Surrogate-model predictions

Q: What does ML-predicted r²SCAN+rVV10 give for the AgMg(110)–GaPO4(01−12) interface (remark: this method failed a lab check: a work of adhesion's change between two substrates)?
A: The ideal work of separation is 1.3 J m-2.

Task: estimate the ML-predicted r²SCAN+rVV10 result for the Ag(111)–BeO(10−10) interface (remark: this method failed a lab check: a work of adhesion's change between two substrates).
Answer: ideal work of separation 0.6 J m-2

Q: What does ML-predicted r²SCAN+rVV10 give for PtSe2(0001) (P-3m1) on an Ir2Si(001) (Pnma) substrate?
A: The ideal work of separation is 1.3 J m-2.

Q: What does ML-predicted r²SCAN+rVV10 give for WS2(0001) (P6_3/mmc) on a Cr2O3(01-12) (R-3c) substrate?
A: The ideal work of separation is 0.4 J m-2.